# Machine-learning estimates (not calculations)

CuMgP (space group Pnma), (100) facet, from the bulk band edges by ML-HSE -> ionisation energy 2.67 eV